Within ML-r²SCAN, Sr<sub>3</sub>Ga<sub>2</sub>O<sub>6</sub> in I4/mmm is found to have a total infrared intensity of 7010 km/mol.
Within ML-r2SCAN+U+rVV10 and HSE06, hafnium oxysulfate in P4/n is found to have a total infrared intensity of 6564 km/mol.
Within ML-r²SCAN, B(OH)<sub>3</sub> in P6<sub>3</sub>/m is found to have a total infrared intensity of 5425 km/mol.
Ag11P3Ir2Se12S4 in Cm was studied in ML-r2SCAN+rVV10 and r2SCAN, where its total infrared intensity equals 2524 km/mol.
Within ML-r2SCAN+U+rVV10 and HSE06, Cs<sub>3</sub>CoCl<sub>5</sub> in I4/mcm is found to have a total infrared intensity of 854 km/mol.
C<sub>10</sub>H<sub>16</sub>MgO<sub>10</sub> in P-1 was studied in ML-r2SCAN+U+rVV10 and HSE06, where its total infrared intensity equals 21764 km/mol.
DyYO<sub>3</sub> in Pnma was studied in ML-r²SCAN, where its total infrared intensity equals 4365 km/mol.
KNa<sub>2</sub>TaSe<sub>4</sub> in Ama2 was studied in ML-r2SCAN+rVV10 and r2SCAN, where its total infrared intensity equals 906 km/mol.
Within ML-r²SCAN, K<sub>3</sub>Tc<sub>2</sub>H<sub>6</sub>IrF<sub>24</sub> in P-1 is found to have a total infrared intensity of 15531 km/mol.
Within ML-PBEsol+U, Pb<sub>2</sub>ScN<sub>2</sub>I in R-3m is found to have a total infrared intensity of 6889 km/mol.
Pb<sub>2</sub>In<sub>2</sub>S<sub>5</sub> in Cc was studied in ML-r2SCAN+rVV10 and r2SCAN, where its total infrared intensity equals 4831 km/mol.
neodymium oxysulfide in P-3m1 was studied in ML-r²SCAN, where its total infrared intensity equals 3896 km/mol.